# Output of a DFT surrogate for real and hypothetical materials

Au3Zn on diamond(001) / ML-r2SCAN with HSE06 band edges (remark: this method failed a lab check) / electron barrier: 4.52 eV
ZnTe(110) with a Ta5Sb4 overlayer / ML-r2SCAN with HSE06 band edges (remark: this method failed a lab check) / electron barrier: 1.27 eV
SiGe(110) with an YIn overlayer / ML-r2SCAN with HSE06 band edges (remark: this method failed a lab check) / electron barrier: 0.60 eV
Ge(111) with a ZrTe3 overlayer / ML-r2SCAN with HSE06 band edges (remark: this method failed a lab check) / electron barrier: 0.52 eV
β-Ga2O3(001) with a Ni2In overlayer / ML-r2SCAN with HSE06 band edges (remark: this method failed a lab check) / electron barrier: 0.89 eV
c-BN(001) with a PtSn4 overlayer / ML-r2SCAN with HSE06 band edges (remark: this method failed a lab check) / electron barrier: 3.26 eV
Si(100) with a ZrRu overlayer / ML-r2SCAN with HSE06 band edges (remark: this method failed a lab check) / electron barrier: 0.31 eV
SiGe(100) with an IrGe overlayer / ML-r2SCAN with HSE06 band edges (remark: this method failed a lab check) / electron barrier: 0.83 eV
diamond(111) with a CaAl2 overlayer / ML-r2SCAN with HSE06 band edges (remark: this method failed a lab check) / electron barrier: 4.14 eV
Sc5Sn3 on AlN(0001) / ML-r2SCAN with HSE06 band edges (remark: this method failed a lab check) / electron barrier: 2.29 eV
c-BN(110) with a ZrZn overlayer / ML-r2SCAN with HSE06 band edges (remark: this method failed a lab check) / electron barrier: 3.15 eV
CdSe(0001) with an AuIn2 overlayer / ML-r2SCAN with HSE06 band edges (remark: this method failed a lab check) / electron barrier: -0.13 eV
Si(111) with a WGe2 overlayer / ML-r2SCAN with HSE06 band edges (remark: this method failed a lab check) / electron barrier: 0.56 eV
CoSi2 on 3C-SiC(110) / ML-r2SCAN with HSE06 band edges (remark: this method failed a lab check) / electron barrier: 0.55 eV
ZnO(000-1) with a NbC overlayer / ML-r2SCAN with HSE06 band edges (remark: this method failed a lab check) / electron barrier: 0.08 eV
H-terminated diamond(100) with a NiSi overlayer / ML-r2SCAN with HSE06 band edges (remark: this method failed a lab check) / electron barrier: 4.91 eV
H-terminated diamond(110) with a Ni3B overlayer / ML-r2SCAN with HSE06 band edges (remark: this method failed a lab check) / electron barrier: 4.85 eV
F-terminated diamond(100) with a ZrGe2 overlayer / ML-r2SCAN with HSE06 band edges (remark: this method failed a lab check) / electron barrier: 0.53 eV
La2Sb on Si(111) / ML-r2SCAN with HSE06 band edges (remark: this method failed a lab check) / electron barrier: 0.31 eV
Ga on SiGe(110) / ML-r2SCAN with HSE06 band edges (remark: this method failed a lab check) / electron barrier: 0.89 eV
O-terminated diamond(111) with an YZn12 overlayer / ML-r2SCAN with HSE06 band edges (remark: this method failed a lab check) / electron barrier: 4.32 eV
3C-SiC(100) with a MoN overlayer / ML-r2SCAN with HSE06 band edges (remark: this method failed a lab check) / electron barrier: 0.29 eV
BAs(110) with a ScNi overlayer / ML-r2SCAN with HSE06 band edges (remark: this method failed a lab check) / electron barrier: 1.35 eV
AlN(10-10) with a ScB2 overlayer / ML-r2SCAN with HSE06 band edges (remark: this method failed a lab check) / electron barrier: 2.56 eV